Within ML-r2SCAN, U2VS6 [P21/c] is found to have a resistivity ρ at 300 K of 187 μΩ·cm.
P21/c MoO2(10-1) on Fm-3m Th(111) was studied in ML-r²SCAN+rVV10 (remark: this method failed a lab check), where its work of separation per unit area equals 3.34 J/m2.
Ag4CdSi2S7 [P1] was studied in ML-r2SCAN, where its formation energy per atom equals -0.51 eV atom⁻¹.
ZrOsH3 [Cmcm] was studied in ML-r2SCAN, where its incompressibility equals 183 GPa.
Within ML-r2SCAN, HfO2 with a Fe3Si overlayer (remark: a learned potential made the glass; this method failed a lab check) is found to have an effective workfunction Φ_eff of 4.17 eV.
Within ML-r2SCAN, Y11Ga3Te6N10 [P-43m] is found to have a CBM effective mass of 0.47 m_e.
Fm-3m Ag(110) on 4H SiC(10-10), fit 3 was studied in ML-r²SCAN+rVV10 (remark: this method failed a lab check), where its work of separation per unit area equals 2.15 J/m2.
Os3Nb [P2/m] was studied in ML-r2SCAN, where its resistivity ρ at 300 K equals 14.5 μΩ·cm.
Within ML-r²SCAN+rVV10 with HSE06 band edges, a tetragonal ZrSiSe(001)/rhombohedral ZnSnO3(11-20) Schottky contact (remark: this method failed a lab check) is found to have a barrier height Φ_Bn of -0.23 eV.
Within ML-r²SCAN+rVV10 with HSE06 band edges, the cubic MgSc2S4(100)/tetragonal Cu2ZnSnS4(100) heterojunction, fit 2 is found to have a barrier height for holes going from the film to the substrate of -1.10 eV.
Nb5MoSn2(001) [P-4m2] was studied in ML-r2SCAN, where its surface energy per unit area equals 2.12 J/m2.
Within ML-HSE06, NbVO5(301) [Pnma] (from the bulk band edges) is found to have an IP of 9.79 eV.